# Neural-network predictions for known or invented materials (not first-principles results)

When amorphous Ge46Si5Se49 is calculated with ML-r²SCAN+D3 (remark: a learned potential made the glass), the formation energy is -0.13 eV/atom.
We ran ML-RPBE on a (201)-oriented Sc2Mn2Bi surface [P4/mbm] and found that its adsorption energy of N by RPBE is -1.81 eV.
When CdZn2Se3 [Cmc21] is calculated with ML-DD-RSH-CAM with spin-orbit coupling, the predicted band gap is 2.56 eV.
We ran ML-DFT (r2SCAN) on Sc5C [R-3m] and found that its formation energy is -0.23 eV/atom.
When AlZrTaO6 [P321] is calculated with ML-DFT (r2SCAN), the bulk modulus is 226 GPa.
We ran ML-DFT (r2SCAN) on an amorphous SiO2/HfO2 stack with an oxide layer whose cations are 75% silver and 25% niobium (remark: a learned potential made the glass; this method failed a lab check; the HfO2 is largely crystalline) and found that its threshold shift is -0.860 V.
We ran ML-r²SCAN+rVV10 on Y2ZnTe [R-3m] and found that its predicted band gap is 0.00 eV.
When Co4P3S [Pm] is calculated with ML-DFT (r2SCAN), the shear modulus is 102 GPa.
When Sb4S3 [R-3m] is calculated with ML-r²SCAN+rVV10, quasi-harmonic to first order, the mean linear thermal expansion at 300 K by r2SCAN is 17.1 10⁻⁶/K.
When a (0001)-oriented K2Rh8Zn surface [R-3m] is calculated with ML-DFT (r2SCAN), the surface energy is 0.33 J/m2.
When Ca2Co(SeO3)2Cl2 [Pnnm] is calculated with ML-r²SCAN+U and HSE06, the static dielectric constant is 8.5.
We ran ML-HSE06 + spin-orbit coupling on the In0.25Ga0.75As0.125Sb0.875/GaAs0.4375Sb0.5625 heterojunction, coherently strained to (001)-oriented InAs (remark: this method failed a lab check) and found that its electron barrier from the first layer into the second is -0.17 eV.
We ran ML-DFT (r2SCAN) on the interchange of one Sc atom and one Pd atom in ScPd9Sb2 [Pbam] (charge: 0) and found that its energy to exchange two nearby atoms is 1.16 eV.
We ran ML-r²SCAN+rVV10 on a L-Mg2NF(001)/P-AuBr(001) junction (remark: this method failed a lab check) and found that its work of separation is 0.28 J/m².
When Tl2HfSeS2 [C2/m] is calculated with ML-DFT (r2SCAN) (remark: without LO-TO splitting), the highest zone-center phonon is 301 cm-1.
We ran ML-r²SCAN with hybrid band edges on a Zr0.8Y0.2O1.9 gate dielectric on 1L-WSe2 (remark: a learned potential made the glass; this method failed a lab check) and found that its electron barrier is 1.45 eV.